Lu3Ni/a-SiO2
functional: ML-r²SCAN
remark: a learned potential made the glass; this method failed a lab check
effective work function: 3.27 eV

BiNi2In2Se7 in C2/m, #12
functional: ML-r2SCAN+rVV10
predicted electronic band gap: 0.00 eV

Ga2Zn3Sr in C2/m, #12
functional: ML-r²SCAN
bulk modulus K: 61 GPa

Al(110)/Na2Se(110)
functional: ML-r2SCAN+rVV10 with HSE06 band edges
remark: this method failed a lab check
n-type Schottky barrier: 0.42 eV

Mn4RhCa in Pmma, #51
functional: ML-r2SCAN, from the Fermi surface
mean plasma frequency: 2.16 eV

TiMn/a-HfSiO4
functional: ML-r²SCAN
remark: a learned potential made the glass; this method failed a lab check
effective work function: 3.94 eV

WLi3NaO5 in P-1, #2
functional: ML-r²SCAN
modulus of elasticity in shear: 48.9 GPa

Pt2ScMgY in Cmme, #67
functional: ML-r²SCAN
predicted electronic band gap: 0.00 eV